Machine-learning estimates, not calculations

P-3c1 Mg4Ta2O9(0001) on P63/mmc BaAgP(0001) was studied in ML-r2SCAN+rVV10, where its work of separation equals 1 J/m².
Within ML-r2SCAN+rVV10, P4/mbm Mo3B2(110) on P-3m1 PtSe2(0001) is found to have a work of separation of 2.2 J/m².
Pm-3m TaIr3(111) on Im-3m Fe(100) was studied in ML-r2SCAN+rVV10, where its work of separation equals 4.5 J/m².
Within ML-r2SCAN+rVV10, Pm-3m BaSnO3(100) on I4/mmm CaO2(001) is found to have a work of separation of 1 J/m².
Within ML-r2SCAN+rVV10, Fm-3m Co2FeAl(100) on I4/mcm CoSn2(101) is found to have a work of separation of 2.9 J/m².
I41/amd Sn(100) on Fd-3m ZrMo2(110) was studied in ML-r2SCAN+rVV10, where its work of separation equals 3.3 J/m².
Within ML-r2SCAN+rVV10, Pm-3m Sr3SnO(100) on I4/mmm BaO2(001) (remark: this method failed a lab check: work of separation) is found to have a work of separation of 1.2 J/m².
the interface between Cu(111) and VSi2(11−21) (C40 type) was studied in ML-r2SCAN+rVV10 (remark: this method has passed no lab check, and failed one on pairs that react), where its work of separation equals 3.2 J/m².